Learned estimates of DFT results for materials that may not exist (not calculations)

With ML-r2SCAN+rVV10 with HSE06 band edges, we obtain for Ti(0001) deposited on AlF3(01−12) a Schottky barrier to the conduction band of 2.94 eV.
Calculations on Ni(001) deposited on BaO(001) with ML-r2SCAN+rVV10 with HSE06 band edges yield a Schottky barrier to the conduction band of 1.14 eV.
With ML-r2SCAN+rVV10 with HSE06 band edges, we obtain for CuZn(110) deposited on KCl(110) a Schottky barrier to the conduction band of 2.99 eV.
With ML-r2SCAN+rVV10 with HSE06 band edges, we obtain for Ta(110) deposited on LiF(001) a Schottky barrier to the conduction band of 5.02 eV.
With ML-r2SCAN+rVV10 with HSE06 band edges, we obtain for Mo(110) deposited on BaSO4(100) a Schottky barrier to the conduction band of 2.90 eV.
Calculations on Na(110) on Ti-ended CaTiO3(010) (orthorhombic perovskite structure) with ML-r2SCAN+rVV10 with HSE06 band edges yield a Schottky barrier to the conduction band of -0.12 eV.
Calculations on Cd(0001) deposited on Y2O3(110) with ML-r2SCAN+rVV10 with HSE06 band edges yield a Schottky barrier to the conduction band of 2.28 eV.
With ML-r2SCAN+rVV10 with HSE06 band edges, we obtain for Al(001) deposited on MgF2(101) a Schottky barrier to the conduction band of 2.68 eV.
Calculations on Ti(0001) deposited on baddeleyite-type ZrO2(−111) with ML-r2SCAN+rVV10 with HSE06 band edges yield a Schottky barrier to the conduction band of 1.03 eV.
With ML-r2SCAN+rVV10 with HSE06 band edges, we obtain for Au(001) on ThO2(110) (fluorite structure) a Schottky barrier to the conduction band of 4.01 eV.
With ML-r2SCAN+rVV10 with HSE06 band edges, we obtain for Al3Sc(111) deposited on LaInO3(010) a Schottky barrier to the conduction band of 1.13 eV.
With ML-r2SCAN+rVV10 with HSE06 band edges, we obtain for V(110) deposited on GaN(10−10) a Schottky barrier to the conduction band of 0.95 eV.
Calculations on Zn(0001) deposited on LaAlO3(10−10) with ML-r2SCAN+rVV10 with HSE06 band edges yield a Schottky barrier to the conduction band of 1.53 eV.
With ML-r2SCAN+rVV10 with HSE06 band edges, we obtain for Ag(111) deposited on LiTaO3(11−20) a Schottky barrier to the conduction band of 1.24 eV.
Calculations on Pt(111) on BeO(10−10) (wurtzite structure) with ML-r2SCAN+rVV10 with HSE06 band edges yield a Schottky barrier to the conduction band of 6.16 eV.
With ML-r2SCAN+rVV10 with HSE06 band edges, we obtain for Cu3Au(111) deposited on CaWO4(001) a Schottky barrier to the conduction band of 1.33 eV.